Approximate values: calculated results with some random noise added.

Here the binding energy (positive if they attract) (between neutral defects) for a complex of a hydrogen interstitial defect and an arsenic-on-gallium antisite defect in GaAs is given by approximate DFT-HSE06 as 1.7 eV.
In the approximate DFT-HSE06 description of a complex of a zinc atom occupying an aluminum lattice site and a titanium atom occupying an aluminum lattice site in AlN, the binding energy (positive if they attract) (between neutral defects) is 3.38 eV.
For the binding energy (positive if they attract) (between neutral defects) of O on S's site next to a vacancy of S in 2H-MoS2 (P63/mmc), approximate DFT-HSE06 yields 0.21 eV.
Approximate DFT-HSE06 puts the binding energy (positive if they attract) (between neutral defects) for B on Al's site next to interstitial N in wurtzite AlN (P63mc) at 1.69 eV.
For B on Ga's site next to Zn on Ga's site in wurtzite GaN (P63mc), we find the approximate DFT-HSE06 binding energy (positive if they attract) (between neutral defects) to be 0.2 eV.
For reference, the approximate DFT-HSE06 binding energy (positive if they attract) (between neutral defects) for Zn on Cu's site next to a vacancy of O in Cu2O (Pn-3m) is about 0.1 eV.
For a complex of a titanium atom occupying an aluminum lattice site and a silicon atom occupying an aluminum lattice site in alpha-Al2O3, the binding energy (positive if they attract) (between neutral defects) at the approximate DFT-HSE06 level of theory is about 1.8 eV.
In the approximate DFT-HSE06 description of a complex of a zirconium atom occupying an indium lattice site and a molybdenum atom occupying an indium lattice site in bixbyite In2O3 (Ia-3), the binding energy (positive if they attract) (between neutral defects) is about -0.41 eV.
Here the binding energy (positive if they attract) (between neutral defects) for an aluminum-vacancy complex in diamond (C) is given by approximate DFT-HSE06 as about 7.25 eV.
The binding energy (positive if they attract) (between neutral defects) obtained with approximate DFT-HSE06 for a complex of a magnesium atom occupying an aluminum lattice site and a fluorine atom occupying an oxygen lattice site in corundum (Al2O3) is 8.54 eV.
